1. CdInGaSe3S [P1]: ML-r²SCAN+rVV10 and r²SCAN absolute hydrostatic piezoelectric constant dh 0.38 pC/N